Machine-learning estimates, not calculations

Calculations on the arsenic-hydrogen pair (As_N–H_i) in w-aluminium nitride with ML-estimated HSE06 yield an association energy ((As_N-H_i)[+] from As_N[0] + H_i[+], isolated defects minus complex) of 0.55 eV.
With ML-HSE06, we obtain for Na on Hf's site next to Se on O's site in monoclinic HfO2 (P21/c) an association energy ((Na_Hf-Se_O)[−] from Na_Hf[3−] + Se_O[2+], isolated defects minus complex) of 2.77 eV.
Calculations on the beryllium-nitrogen pair (Be_Si–N_i) in c-elemental silicon with ML-predicted HSE06 yield an association energy (p-type limit, EF = Ev, isolated defects minus complex) of 1.74 eV.
With estimated HSE06, we obtain for the boron-chlorine pair (B_Ga–Cl_As) in ZB gallium monoarsenide an association energy ((B_Ga-Cl_As)[2+] from B_Ga[0] + Cl_As[2+], isolated defects minus complex) of 0.05 eV.
With surrogate HSE06, we obtain for the zinc-aluminum pair (Zn_Al–Al_i) in α-aluminum(III) oxide (R-3c, #167) an association energy (n-type limit, EF = Ec, isolated defects minus complex) of 0.47 eV.
With ML-HSE06, we obtain for P on F's site next to Ti on Ca's site in CaF2 (Fm-3m) an association energy ((P_F-Ti_Ca)[6+] from P_F[4+] + Ti_Ca[2+], isolated defects minus complex) of -0.99 eV.
Calculations on the beryllium-sodium pair (Be_Ti–Na_i) in rutile titanium(IV) oxide (P4_2/mnm, #136) with surrogate HSE06 yield an association energy (EF = Ev + Eg/2, isolated defects minus complex) of 0.5 eV.
Calculations on Zn on Ga's site next to interstitial Na in wurtzite GaN (P63mc) with surrogate HSE06 yield an association energy (n-type limit, EF = Ec, isolated defects minus complex) of 0.71 eV.
With ML-predicted HSE06, we obtain for the iron-silicon pair (Fe_i–Si_i) in 4H-carborundum an association energy ((Fe_i-Si_i)[−] from Fe_i[0] + Si_i[−], isolated defects minus complex) of 1.82 eV.
Calculations on the sodium-silicon pair (Na_La–Si_O) in A-lanthanum sesquioxide with ML-predicted HSE06 yield an association energy ((Na_La-Si_O)[4−] from Na_La[2−] + Si_O[2−], isolated defects minus complex) of -0.27 eV.
With estimated HSE06, we obtain for the gallium-sodium pair (Ga_Zr–Na_i) in monoclinic zirconium(IV) oxide (P2_1/c, #14) an association energy ((Ga_Zr-Na_i)[2−] from Ga_Zr[−] + Na_i[−], isolated defects minus complex) of 0.77 eV.